{"compound": "K0.5Ag0.5Ta0.5Nb0.5O3/Ag0.5K0.5NbO3 interface, strained to KTaO3 (001)", "method": "an ML model of a dielectric-dependent hybrid+SOC", "remark": "this method failed a lab check", "VBO (K0.5Ag0.5Ta0.5Nb0.5O3 − K0.5Ag0.5NbO3) [eV]": -0.1}
{"compound": "Hf4BeSi2B", "space_group": "I4/mcm", "method": "ML-DFT-r2SCAN", "heat of formation [eV per atom]": -0.7}
{"compound": "Na2BeGeS4", "space_group": "I-4", "system": "neutral S-site vacancy (V(S)), S-rich regime", "method": "ML-HSE06+D3", "E_f [eV]": 2.2}
{"compound": "ZnO(10-10)/BePd interface", "method": "ML-r²SCAN with HSE06 band edges", "remark": "this method failed a lab check", "n-type Schottky barrier [eV]": -0.1}